Estimates from a network trained on simulations for possibly hypothetical materials (not first-principles results):

We ran ML-r2SCAN+rVV10 with HSE06 band edges on Bi₂Te₃ (0001) (R3̄m)/As₂Se₃ (010) (P2₁/c), coincidence cell 2 and found that its barrier height for electrons going from As₂Se₃ to Bi₂Te₃ is -1.45 eV.